# Estimates from a network trained on simulations for real and hypothetical materials

amorphous Se0.42Ge0.33Sb0.25
functional: ML-r²SCAN with HSE06's shift
remark: a learned potential made the glass; this method failed a lab check
predicted Tauc gap: 0.63 eV

amorphous Si0.51Ge0.37Ba0.12O1.88
functional: ML-r²SCAN+rVV10
remark: a learned potential made the glass
elastic modulus: 54 GPa

BeRh2Se4 (space group Fd-3m), Rh on Be's site
functional: ML-r²SCAN with HSE06 band edges
remark: further charges may be stable
acceptor level (0/-) above Ev: 0.92 eV

c-BN(001)–YB2 interface
functional: ML-r²SCAN
specific interfacial energy: 3.37 J m⁻²

Cd4HgGe2Te4Se3 (space group #156)
functional: ML-r²SCAN
electronic dielectric permittivity εel (r2SCAN meta-GGA): 11.8

Sr4As2O(001) on top of Rb2TeCl6(100)
functional: ML-r²SCAN+rVV10 with HSE06 band edges
valence band discontinuity ΔEv (positive if higher in Sr4As2O): 2.37 eV

CuCsHF4 (space group #139)
functional: ML-r²SCAN
effective mass of holes: 3.08 m0

ordered SrSe0.5Te0.5 (space group #166)
functional: ML-r²SCAN+rVV10
remark: without LO-TO splitting
highest phonon wavenumber at q = 0 (without LO–TO splitting): 162 cm^-1

BiIrP (space group #14)
functional: ML-r²SCAN
remark: without LO-TO splitting
highest phonon wavenumber at q = 0 (without LO–TO splitting): 450 cm^-1

Ca2Bi2Te5 (space group P-3m1)
functional: ML-r²SCANh
formation energy from the elements: -1.00 eV/atom

Na3InI6 (space group C2/m)
functional: ML-r²SCAN
formation energy from the elements: -1.13 eV/atom

Zn8Hg14Ag22S9 (space group #115)
functional: ML-r²SCAN
rigidity modulus: 17.3 GPa

monolayer GaS on Fe(110)
functional: ML-r²SCAN+rVV10 with HSE06 band edges
remark: this method failed a lab check
n-type SBH: 0.74 eV

amorphous Si79B21 oxynitride with 9% N
functional: ML-r²SCAN+rVV10
remark: a learned potential made the glass
E_form: -2.68 eV/atom

AlCoO3 (space group #167)
functional: ML-r²SCAN+U
effective mass of holes: 3.5 m0

Ge5Te6 (space group C2/m), (131) surface
functional: ML-r²SCAN+rVV10
WF: 4.87 eV

PtAs2 (platinum diarsenide) (space group #15), at a temperature of 300 K
functional: ML-r²SCAN
phonon thermal conductivity of the isotopically pure crystal: 29.8 W/m·K

AlZn2AgS4 (space group #121), Sc_Ag center
functional: ML-r²SCAN with HSE06 band edges
remark: further charges may be stable
donor level (+/0) above Ev: 2.80 eV

Cu3Sc21AsSe3S14 (space group #6)
functional: ML-GGA-PBEsol
rigidity modulus: 58 GPa

Ni3ZnO4 (space group #194), (10-10) facet
functional: ML-r²SCAN+U
VBM depth below vacuum: 5.09 eV

SnCu5 (space group #12)
functional: ML-r²SCAN
compression modulus: 136 GPa

HfPt/a-HfSiO4 interface, interfacial oxygen 4.5 nm⁻²
functional: ML-r²SCAN
remark: a learned potential made the glass; this method failed a lab check
effective work function of the metal on the dielectric: 4.24 eV

α-Al2Ca3N4
functional: ML-r²SCAN
effective mass of holes: 2.79 m0

Li3Tl2Fe4SbF18 (space group P21)
functional: ML-HSE06
high-frequency dielectric constant: 2.49